Estimated by a model fitted to DFT

I4/mmm SrGa4(103) on P63/mmc LaSeF(10-10) / ML-estimated r2SCAN+rVV10 (remark: this method failed a lab check: work of separation) / work of separation 0.55 J/m²